Q: What does ML-r2SCAN and PBEsol+U give for SrNd2MnS5 in I4/mcm?
A: The IR intensity of the most intense mode is 1007 km/mol.

Q: What does ML-r2SCAN and HSE06 give for Rh3MnK3S8 in #166?
A: The IR intensity of the most intense mode is 805 km/mol.

Q: What does ML-r2SCAN and HSE06 give for NaGd2Al3Si2O12 in I41/acd?
A: The IR intensity of the most intense mode is 2516 km/mol.

Q: What does ML-r2SCAN+U and HSE06 give for VLiCaF6 in #15?
A: The IR intensity of the most intense mode is 577 km/mol.

Task: estimate the ML-r2SCAN+rVV10 and r2SCAN result for K3TeO(SH)S3 in Pmn21.
Answer: IR intensity of the most intense mode 517 km/mol

Task: estimate the ML-r2SCAN+U and HSE06 result for AgFe2NaP4O14 in #166.
Answer: IR intensity of the most intense mode 5904 km/mol

Q: What does ML-DFT (r2SCAN) give for HfTl2Se3S in Cc?
A: The IR intensity of the most intense mode is 476 km/mol.

Q: What does ML-DFT (r2SCAN) give for W3Sb2O12 in #1?
A: The IR intensity of the most intense mode is 2803 km/mol.

Task: estimate the ML-PBEsol+U result for TiCdSm2O6 in #14.
Answer: IR intensity of the most intense mode 1471 km/mol

Q: What does ML-DFT (r2SCAN) give for Na2Mn3P4O14 in #144?
A: The IR intensity of the most intense mode is 2598 km/mol.

Task: estimate the ML-r2SCAN+U and HSE06 result for NiAsF5 in #2.
Answer: IR intensity of the most intense mode 470 km/mol

Task: estimate the ML-r2SCAN+rVV10 and r2SCAN result for NpSe2 in C2/m.
Answer: IR intensity of the most intense mode 292 km/mol

Q: What does ML-DFT (r2SCAN) give for BaGeV2O8 in #12?
A: The IR intensity of the most intense mode is 3339 km/mol.

Q: What does ML-r2SCAN+rVV10 and r2SCAN give for FrIn5S8 in C2/m?
A: The IR intensity of the most intense mode is 1148 km/mol.

Q: What does ML-DFT (r2SCAN) give for GaBiZnO5 in #4?
A: The IR intensity of the most intense mode is 751 km/mol.

Task: estimate the ML-r2SCAN+U and HSE06 result for AuCoF6 in #148.
Answer: IR intensity of the most intense mode 1096 km/mol